1. GaRuO4 (space group Pnc2), (1 1 0) facet: ML-DFT (r2SCAN) E_surf 1.24 J/m2
2. Al3SbTe3 (space group Pmm2): ML-DFT (r2SCAN) mean κ_lat at room temperature with no phonon–isotope scattering (r2SCAN phonon BTE) 6.9 W/(m·K)
3. MoIr3 on 6H-SiC (000-1): ML-DFT (r2SCAN) γ_int 0.89 J/m2
4. FrRbKAs (space group F-43m), (1 1 0) facet, from the bulk band edges: ML-DFT (r2SCAN) VBM depth below vacuum 1.95 eV
5. NaLiPbF6 (space group P-31c), (2-1-14) facet: ML-DFT (r2SCAN) E_surf 0.36 J/m2
6. In3Ba3ReTi2O9 (space group R3m): ML-r2SCANh static εr 27.6
7. ZnBeS2 (space group I-42d): ML-DFT (r2SCAN) (remark: without LO-TO splitting) top zone-centre optical mode 562 cm^-1
8. Sr4BeN2 (space group Cmcm), Va_N^{0}, N-rich: ML-DFT (r2SCAN) energy of formation 2.20 eV
9. Mg2TiGeN4 (space group Pmn2_1): ML-DFT (r2SCAN) effective mass of holes 1.88 mₑ
10. a-Si0.64B0.31Al0.05OxNy (N/(N+O) = 0.33): ML-r2SCAN+rVV10 (remark: a learned potential made the glass) E_form -2.16 eV atom⁻¹
11. RbIn3Te5 (space group R32), temperature: 300: ML-r2SCAN+rVV10 mean κ_lat at room temperature with no phonon–isotope scattering (r2SCAN phonon BTE) 0.36 W/(m·K)
12. MoW2S6 (space group I-42d): ML-r2SCAN and r2SCAN+rVV10 static εr 10.4
13. CsTmSiS4 (space group P2_12_12_1): ML-r2SCAN+rVV10 (remark: without LO-TO splitting) top zone-centre optical mode 572 cm^-1
14. Mn3CrO6 (space group R-3), (0001) facet: ML-DFT (r2SCAN) E_surf 1.13 J/m2
15. BaCdPd2Au5 (space group P4/mmm): ML-hybrid DFT (HSE06) predicted electronic band gap 0.00 eV
16. amorphous Ca59Cu41: ML-DFT (r2SCAN) (remark: a learned potential made the glass) E_form 0.01 eV atom⁻¹
17. In0.25Ga0.75As0.3125Sb0.6875/InAs interface on GaSb(001): ML-HSE06 + spin-orbit coupling (remark: this method failed a lab check) valence band lineup (In0.25Ga0.75As0.3125Sb0.6875 measured from InAs) 0.47 eV
18. Sr6Sc2Al4O15 (space group Pnma): ML-DFT (r2SCAN) r2SCAN high-frequency relative permittivity 3.35
19. I41/amd Mo2N(001) on P-4m2 AlInP2(100) [zincblende (110)], fit 2: ML-r2SCAN+rVV10 (remark: this method failed a lab check) work of separation W_sep 2.00 J/m2
20. W24Mo7Si (space group Fm-3m), (1 1 1) facet: ML-DFT (r2SCAN) work function φ 4.40 eV
21. Hf2Ir6Rh21 (space group P4/nnc): ML-DFT (r2SCAN) predicted electronic band gap 0.00 eV
22. La6Sc5Ni8Hg6 (space group P63/mmc), (10-10) surface: ML-RPBE DFT (RPBE) adsorption energy for N* -1.81 eV
23. BaSnS2 (space group P-1), temperature: 300: ML-DFT (r2SCAN) mean κ_lat at room temperature with no phonon–isotope scattering (r2SCAN phonon BTE) 1.04 W/(m·K)
24. a-Ga9Ge6Si22Te63: an ML model of a learned potential mass density 4.55 g/cm3